Approximate values from a learned model for real and hypothetical materials (not first-principles results):

Compound & Symmetry & Functional & Plasma frequency [eV] \\
\hline
Ba2Sr2Sc3Ag3Ge5 & R-3m & ML-r2SCAN & 1.1 \\
Sn3GeTe4 & P4/mmm & ML-r²SCAN+rVV10 & 1.2 \\
PbTiS2 & R-3m & ML-r²SCAN+rVV10 & 5.0 \\
Sc4WRu5 & P4/mmm & ML-r2SCAN & 5.1 \\
Mn2Nb2Pd2Ru2Au & I4/mmm & ML-r2SCAN & 3.2 \\
La5Co3 & C2/m & ML-r2SCAN & 2.1 \\
WTcC2 & Pmm2 & ML-r2SCAN & 4.9 \\
BaSr2Ga2 & Cmc21 & ML-r2SCAN & 1.8 \\
Mn3Al3GaOs9 & P2/m & ML-r2SCAN & 3.3 \\
Cu6Hg2As5 & F-43m & ML-r2SCAN & 4.2 \\
Zr6AsS2 & Pnnm & ML-r2SCAN & 2.0 \\
RuZnSn4 & I4/mcm & ML-r2SCAN & 2.6 \\
V2WIr3 & P-4m2 & ML-r2SCAN & 5.3 \\
Ba2TiTeS3 & Immm & ML-r²SCAN+rVV10 & 0.7 \\
BaBrPd & I4mm & ML-r2SCAN & 2.1 \\
Mn3Ag3Te10 & P-6m2 & ML-r²SCAN+rVV10 & 2.9 \\
ZnNi3S4 & P3m1 & ML-r²SCAN+rVV10 & 2.2 \\
Co2Au5 & C2/m & ML-r2SCAN & 4.7 \\
Sc8Fe2Pt & C2/m & ML-r2SCAN & 1.5 \\
Co5Ni10As3C3 & Cmcm & ML-r2SCAN & 2.1 \\
Al21CoNi9Ir14Ru21 & P-62m & ML-r2SCAN & 2.9 \\
YNiAl4Si2 & R-3m & ML-r2SCAN & 3.7 \\
Bi3P & R3m & ML-r²SCAN+rVV10 & 1.9 \\
Ba12CdSiSe6S4 & C2/c & ML-r²SCAN+rVV10 & 1.2 \\